Estimated by a model fitted to DFT

ML-predicted HSE06 gives Ta substituting for Hf with an interstitial Co atom as its nearest neighbour in monoclinic HfO2 a complex binding energy for total charge -1 of 0.55 eV.